# A fitted model's guesses for real and hypothetical materials

formula; theory; remark; predicted gap with tail states [eV]
aluminum silicon tantalum titanium oxide glass (Al0.67Si0.18Ta0.1Ti0.05O1.715); ML-hybrid DFT (HSE06); a learned potential made the glass; 4.71